Estimated by a model fitted to DFT

Crystal, Method, Remark, Result
film of TiS3 (10-1) [P2_1/m] on LaCuOSe (101) [P4/nmm], ML-estimated r2SCAN+rVV10, -, separation work 0.8 J/m2
film of YP (100) [Fm-3m] on Y2C3 (110) [I-43d], ML-estimated r2SCAN+rVV10, -, separation work 1.58 J/m2
film of Co (10-10) [P6_3/mmc] on Pt2Ge (11-21) [P-62m], ML-estimated r2SCAN+rVV10, -, separation work 3.24 J/m2
P42/mnm MoO2(101) on Pbcn MgNb2O6(100), ML-estimated r2SCAN+rVV10, this method failed a lab check: work of separation, separation work 1.5 J/m2
film of In (001) [I4/mmm] on Bi2GeTe4 (0001) [R-3m], ML-estimated r2SCAN+rVV10, this method failed a lab check: work of separation, separation work 0.41 J/m2
film of CuTe (001) [Pmmn] on SrPd5 (10-10) [P6/mmm], ML-estimated r2SCAN+rVV10, -, separation work 1.64 J/m2
film of Th (111) [Fm-3m] on ZrO2 (110) [P2_1/c], ML-estimated r2SCAN+rVV10, this method failed a lab check: work of separation, separation work 1.66 J/m2
film of Pd2Ge (10-10) [P-62m] on AgYTe2 (100) [P-42_1m], ML-estimated r2SCAN+rVV10, this method failed a lab check: work of separation, separation work 1.33 J/m2
film of Pb (100) [Fm-3m] on FeAs2 (010) [Pnnm], ML-estimated r2SCAN+rVV10, this method failed a lab check: work of separation, separation work 0.96 J/m2
film of ZrSe2 (0001) [P-3m1] on RbLaSe2 (0001) [R-3m], ML-estimated r2SCAN+rVV10, -, separation work 0.26 J/m2
Na (110) in contact with CrB-type YSi (010), ML-estimated r2SCAN+rVV10, "this method has passed no lab check, and failed one on pairs that react", ideal work of separation (W_sep) 0.68 J/m2
Rh(001) on Sr-ended SrHfO3(010) (orthorhombic perovskite structure), ML-estimated r2SCAN+rVV10, this method failed a lab check: a work of adhesion's change between two substrates, ideal work of separation (W_sep) 1.31 J/m2